Estimates from a network trained on simulations (not calculations).

formula & space group & case & method & remark & result \\
\hline
RbMg2InSe4 & I-42m & evaluated at temperature T = 300 K & ML-r2SCAN+rVV10 & - & lattice heat diffusivity 1.71 mm²/s \\
Mg2ZnPd2 & P4/mbm & - & ML-r2SCAN & - & imaginary part of the interband dielectric function at 1.5 eV 12.3 \\
Ni13Ge2 & P-3m1 & - & ML-r2SCAN & - & product of resistivity and electron mean free path along the most favourable axis 9.9 ×10⁻¹⁶ Ω m² \\
OSb5 & Cc & - & ML-r2SCAN+rVV10 & - & bulk modulus 23 GPa \\
Ca3Rh3Zn2 & Cmcm & - & ML-r2SCAN & - & mean ε2 over 800–2500 nm (interband only, no Drude term) 34.1 \\
Y3Ta21Zn4Si7 & R3m & - & ML-r2SCAN & - & R_min at the reflectivity dip 48.4 % \\
NaFeF4 & P21/c & - & ML-r2SCAN+U shifted to the HSE06 gap & - & photon energy hν at the 1 per micron onset of direct absorption 5.25 eV \\
Sr4Zr3O10 & I4/mmm & - & ML-r2SCAN & - & θD 540 K \\
AlF2 & R3m & - & ML-r2SCAN+rVV10 and r2SCAN & - & highest longitudinal piezoelectric coefficient g 55 mV m/N \\
LiCa14Ge7P15 & Cmc21 & - & ML-r2SCAN & - & m*_DOS (electrons) 1.01 m_0 \\
melt-quenched amorphous Ca17.6Zr17.6Hf3.9O60.8 & - & - & ML-r2SCAN+rVV10 & a learned potential made the glass & mean coordination of the cations 6.07 \\
LaGa6Sn2 & Cm & - & ML-r2SCAN & - & mean ε2 over 800–2500 nm (interband only, no Drude term) 74.3 \\
Cmcm CaTi2O4(001) on Pm-3n V3Sn(100) & - & - & ML-r2SCAN+rVV10 & - & work function of CaTi2O4 minus that of V3Sn -0.95 eV \\
KPdRhO4 & Imma & evaluated at temperature T = 300 K & ML-r2SCAN & - & lattice contribution to the thermal conductivity with 100 nm grains 8.5 W/m-K \\
Ba2ZrTeO6 & R3m & - & ML-r2SCAN & - & maximum phonon frequency 769 1/cm \\
Li(110) deposited on β-gallia-structured Ga2O3(010) & - & - & ML-r2SCAN+rVV10 & - & interfacial separation 1.03 Å \\
La2PdSn3P4 & P-4m2 & - & ML-r2SCAN & - & mean ε2 over 800–2500 nm (interband only, no Drude term) 25.6 \\
LiGeF3 & R3m & - & ML-r2SCANh, of the electrons alone, at long wavelengths & - & refractive index n 1.523 \\
Hg2PbF6 & P-1 & - & ML-r2SCAN+SOC & - & linear spin-splitting coefficient of the conduction band 0.0000 eV Å \\
Ce2Zr3Sc3Be3Si2 & I4/mmm & - & ML-r2SCAN & - & tensile modulus 115 GPa \\
Mo7B3 & P63mc & - & ML-r2SCAN & - & D(EF) 0.578 per eV per atom \\
AgNpO2(WO3) & P-1 & - & ML-r2SCAN & - & net spin moment 0.057 μB/atom \\
PdHf2Mo7S18 & Cm & - & ML-r2SCAN & - & magnetic polarization J 0.014 T \\
YBe14Si7Ni4 (100) & P-43m & - & ML-r2SCAN & - & average surface stress (fxx + fyy)/2 (positive in tension) 1.51 N/m \\